Machine-learning estimates, not calculations

| formula | functional | remark | work of separation [J m⁻²] |
|---|---|---|---|
| hexagonal ZnS(0001)A [4H polytype] with a hexagonal Tc(0001) overlayer | ML-r²SCAN+rVV10 | this method failed a lab check: work of separation | 2 |
| scheelite-type SrZnF₄(001) with a trigonal CaSb₂O₆(101̄2) overlayer | ML-r²SCAN+rVV10 | - | 1.2 |
| Pm-3m LaPd3(111) on Pm-3n V3Sn(100) | ML-r²SCAN+rVV10 | - | 2.9 |
| Ga(010)/rhenium diboride-structured ReB₂(101̄0) | ML-r²SCAN+rVV10 | this method has passed no lab check, and failed one on pairs that react | 3.1 |
| cubic SnF₃(100) with a tetragonal Ba₂Nb₅O₉(001) overlayer | ML-r²SCAN+rVV10 | this method failed a lab check: work of separation | 2.4 |
| α-GaGeTe(0001) with a hexagonal Zn(0001) overlayer | ML-r²SCAN+rVV10 | this method failed a lab check: work of separation | 0.3 |
| P63/mmc Ti3SiC2(10-12) on Im-3m Mo(110) | ML-r²SCAN+rVV10 | - | 4.6 |
| tetragonal Ni₂B(101) with a rutile IrO₂(110) overlayer | ML-r²SCAN+rVV10 | - | 3 |
| K(110)/Nb-terminated 211 MAX-structured Nb₂AlC(0001) | ML-r²SCAN+rVV10 | this method has passed no lab check, and failed one on pairs that react | 1 |
| tetragonal BaMoO₄(001) with an orthorhombic CuSbS₂(001) overlayer | ML-r²SCAN+rVV10 | - | 0.4 |
| monoclinic NiPS₃(001) with a tetragonal MoO₂(101) overlayer | ML-r²SCAN+rVV10 | this method failed a lab check: work of separation | 0.7 |
| cubic KZnF₃(100) with an orthorhombic SrNbO₃(010) overlayer | ML-r²SCAN+rVV10 | this method failed a lab check: work of separation | 2.3 |